Estimates, from a fitted model

# ML-estimated thermal conductivity [W/m·K]; ML-estimated Debye temperature [K]; ML-estimated Vickers hardness [GPa]
AgNiSi0.8Ge0.2 | 26 325 5.4
CsZnF3 | 2.0 272 1.9
Y2SiSeO4 | 2.8 425 7.1
RbLu(WO4)2 | 2.7 292 4.7
Sr2TlBr5 | 0.56 144 0.46
Dy2Pt2O7 | 5.9 403 12
TiPtP | 5.3 329 6.8
Nd2Ge2O7 | 2.2 435 7.8
KBeP | 12 440 3.9
ZrWO4 | 5.6 515 14
K9TlTe5 | 0.9 149 0.55
Cd3P4H2O14 [P-1] | 2.0 386 3.9
ZnZrO3 | 4.6 503 9
ZnAsGeP | 10 365 9
Bi0.75Sb0.25 | 7.8 133 0.25
RhCe2 | 3.7 143 1.7